## tetragonal Pd2La2O5 (P42/m), substitutional magnesium on the lanthanum site (Mg_{La}), in the growth that favours it most
ML-r²SCAN with HSE06 band edges results
remark: further charges may be stable
formation energy with the Fermi level at midgap: 1.15 eV

## InAs1−xPx (x = 0.4375)/HgxZn1−xSe (x = 0.5) heterostructure on a (001) Zn0.875Cd0.125Se substrate
ML-HSE06 with spin–orbit coupling results
remark: this method failed a lab check
conduction band offset ΔEc (positive if lower in InAs0.5625P0.4375): -0.37 eV

## glassy Al-In-Ba-Ga-O (cation ratio Al:In:Ba:Ga = 31:27:23:19)
ML-r²SCAN+rVV10 results
remark: a learned potential made the glass
Young's modulus: 78 GPa

## monoclinic In2BeMgBaN4 (P2/m)
ML-DFT-HSE06 results
predicted band gap: 1.94 eV

## Mg2AlIn2GaS8 (P2/c)
ML-r²SCAN and r²SCAN+rVV10 results
electronic dielectric constant: 5.84

## orthorhombic NiPtSc2 (Amm2)
ML-DFT-r2SCAN results
bare plasma frequency ωpl: 4.47 eV

## trigonal Rb3IO5 (P3121)
ML-r²SCAN0 results
static dielectric constant κ: 6.7

## hexagonal SnY4Ca4Sb (P-6m2)
ML-DFT-r2SCAN results
shear modulus: 23.8 GPa

## Sr6La3Ta8Zn6 (R3m)
ML-DFT-r2SCAN results
bare plasma frequency ωpl: 1.98 eV

## crystalline AlTc/a-ZrO2 gate stack, with 2 interfacial O atoms per nm²
ML-DFT-r2SCAN results
remark: a learned potential made the glass
W_sep (unrelaxed): 2.92 J/m²

## monoclinic TaYO4 (C2/c)
ML-DFT-r2SCAN results
average lattice thermal conductivity κL at room temperature without isotope scattering (Boltzmann transport equation, r2SCAN): 5.8 W m⁻¹ K⁻¹

## TiN(100) [Fm-3m]/Sc2Se3(001) [Fddd] junction
ML-r²SCAN+rVV10 results
remark: this method failed a lab check
separation work: 0.79 J/m²

## trigonal FeYbRbF6 (P321), Rb_{i} migration, ion charge: 1, path: the easiest
ML-HSE06 on a learned potential's paths results
E_mig: 0.46 eV

## monoclinic Fe3Ga3Al2O12 (C2/c)
ML-DFT-r2SCAN results
predicted band gap: 1.51 eV

## C13H18N2O5 (P21)
ML-r²SCAN+rVV10 results
predicted band gap: 3.74 eV

## TiAl(110) [P4/mmm] deposited on YPO4(110) [I41/amd]
ML-r²SCAN+rVV10 with HSE06 band edges results
remark: this method failed a lab check
Ec − EF at the interface: 2.52 eV

## tetragonal FeC(101) (P4/mmm)
ML-DFT-r2SCAN results
γ_surf: 1.47 J/m²

## rhombohedral PtPd2Al2Y(21-31) (R3)
ML-DFT-r2SCAN results
γ_surf: 1.53 J/m²

## hexagonal BiPd (P63/mmc), (Bi_Pd + Pd_Bi) defect complex, charge: 0
ML-DFT-r2SCAN results
close anti-site pair energy: 2.73 eV

## Gd3Lu5O12 (Ia-3d), (110) surface
an ML model of the study of adsorption in HSE06 (starting from r²SCAN's structures) results
OH adsorption energy (HSE06): -0.75 eV

## triclinic CuPuO6As (P-1)
ML-DFT-r2SCAN results
valence-band hole effective mass: 8.5 m₀

## Mo3V on amorphous SiO2
ML-DFT-r2SCAN results
remark: a learned potential made the glass
W_sep (unrelaxed): 1.89 J/m²

## SrSO4·H2O (C2/c)
ML-DFT-r2SCAN results
remark: without LO-TO splitting
highest-frequency Γ mode without LO–TO splitting: 3437 cm⁻¹

## tetragonal La3NiBa (I4mm)
ML-DFT-r2SCAN results
ρ(300 K): 135 micro-ohm cm

## hexagonal BiKO3 (P63/mmc)
ML-DFT-HSE06 results
predicted band gap: 2.38 eV

## amorphous Mo80Ta14Al6 oxide
ML-r²SCAN with HSE06's shift results
remark: a learned potential made the glass; this method failed a lab check
predicted Tauc band gap: 3.97 eV

## triclinic Ca2Se3O8 (P-1), substitutional nitrogen on the oxygen site (N_{O}), in the growth that favours it most
ML-r²SCAN with HSE06 band edges results
remark: further charges may be stable
formation energy with the Fermi level at midgap: 3.74 eV

## cubic Fe5NaO8 (P4332)
ML-r²SCAN+U and HSE06 results
electronic dielectric constant: 5.05

## P213 CoSi(100) on P42/nmc ZrO2(101), fit 2
ML-r²SCAN+rVV10 results
remark: this method failed a lab check
separation work: 1.36 J/m²

## SiSeS (P21/c), Ga on Si's site
ML-DFT-HSE06 results
remark: further charges may be stable
E(+/0) - E_VBM: 0.54 eV

## tetragonal InNiHo2(101) (P4/mmm)
ML-DFT-r2SCAN results
electron work function: 3.34 eV

## monoclinic ScPtY2(001) (P21/m)
ML-DFT-r2SCAN results
electron work function: 2.87 eV